According to ML-HSE, Rb2Yb3Sc5B4O19 [Pca21] has a formation enthalpy of -3.18 eV atom⁻¹.
According to ML-r²SCAN, the lanthanum aluminum silicide La2Al3Si [No. 25] has a formation enthalpy of -0.63 eV atom⁻¹.
At the ML-r2SCAN+rVV10 level, CrH2Br3 [No. 194] shows a formation enthalpy of -0.62 eV atom⁻¹.
At the ML-HSE level, the barium sulfide Ba2S3 [No. 109] shows a formation enthalpy of -1.78 eV atom⁻¹.